Estimates, from a fitted model

# ML-estimated melting temperature T_m [K]
ZnCa₁₁Ge₂W₃O₂₅ is 1800
Pb₂AuCl₇ is 580
AgAlP₂Se₆ is 930
Li5Eu2Sn2 is 1100
SnPdSi is 1000
Mg₂Co₄Ge₃ is 1300
Rh4Ag5 is 1400
Pt₀.₈₅Pd₀.₁₅ is 1900